* cubic ZrRhZn₄ (F4̄3m), (331) surface plane: ML-LDA specific surface energy 1.93 J m⁻²